Approximate values from a learned model for possibly hypothetical materials:

Within ML-r2SCAN shifted to the HSE06 gap, K2Cd(CO3)2 (R-3m) is found to have a photon energy hν at the 1 per micron onset of direct absorption of 6.15 eV.
Within ML-r2SCAN+U+rVV10 shifted to the HSE06 gap, KCoVBr₆ (P312) is found to have a photon energy hν at the 1 per micron onset of direct absorption of 2.74 eV.